| Formula | Space group | Theory | Remark | Highest-frequency Γ mode without LO–TO splitting [cm-1] |
|---|---|---|---|---|
| KLiNb$_2$O$_4$ | P-3m1 | ML-r2SCAN | without LO-TO splitting | 703 |
| Fe$_4$Co$_2$TeSe$_4$S | P1 | ML-r2SCAN | without LO-TO splitting | 322 |